Estimated by a model fitted to DFT

crystal & functional & remark & work of separation [J/m²] \\
\hline
cubic TiRu(100) on a bcc Ta(110) substrate & ML-predicted r2SCAN+rVV10 & - & 5.26 \\
Fd-3m YIr2(111) on I4/mcm V5Si3(110) & ML-predicted r2SCAN+rVV10 & - & 3.89 \\
Fd-3m YNi2(111) on R-3m Sb2Te3(0001) & ML-predicted r2SCAN+rVV10 & this method failed a lab check: work of separation & 2.03 \\
hexagonal Ta2GaC(0001) on a cubic YMg(100) substrate & ML-predicted r2SCAN+rVV10 & - & 3.06 \\